Rough figures, taken from calculations and perturbed at random.

Property: metastable (2-/3-) level's depth below the conduction band minimum; system: the (F_O–O_i) defect complex in A-La2O3 (remark: the host may rearrange around F_O–O_i(-3)); approximate HSE06 hybrid DFT value: about 0.34 eV.
According to approximate HSE06 hybrid DFT, the metastable (-/2-) level's depth below the conduction band minimum for interstitial O in monoclinic ZrO2 (P21/c) equals about 3.6 eV.
Property: metastable (3-/4-) level's depth below the conduction band minimum; system: Ca on Hf's site next to Ca on Hf's site in monoclinic HfO2 (P21/c); approximate HSE06 hybrid DFT value: about 3.64 eV.
Density functional theory with approximate HSE06 hybrid DFT puts the metastable donor ionization energy (+/0) for the (Ge_La–Si_La) defect complex in hexagonal La2O3 at 2.8 eV.
Evaluating the metastable (0/-) level's depth below the conduction band minimum for C on Si's site next to interstitial O in beta-Si3N4 (P63/m) (remark: C_Si–O_i(0) can rearrange into a lower defect; C_Si–O_i can rearrange into a lower defect) with approximate HSE06 hybrid DFT gives about 2.82 eV.
For the (Hf_Zr–O_i) defect complex in m-ZrO2, the metastable (0/-) level's depth below the conduction band minimum expected from approximate HSE06 hybrid DFT is about 2.0 eV.
Q: What is the approximate HSE06 hybrid DFT metastable donor ionization energy (+/0) for the (H_i–O_i) defect complex in zinc-blende Si0.5Ge0.5 (chemically ordered alloy)? A: about 0.49 eV.
If approximate HSE06 hybrid DFT is used for the (C_O–Li_Ga) defect complex in beta-Ga2O3 (No. 12) (remark: C_O–Li_Ga(0) has rearranged away from the named sites; C_O–Li_Ga(-1) has rearranged away from the named sites), the resulting metastable (0/-) level's depth below the conduction band minimum is about 0.7 eV.
Approximate HSE06 hybrid DFT puts the metastable (5+/4+) level's depth below the conduction band minimum for the (S_O–Sc_Hf) defect complex in monoclinic HfO2 (No. 14) (remark: S_O–Sc_Hf(+5) may not be converged; a level of S_O–Sc_Hf may be missing) at 4.0 eV.
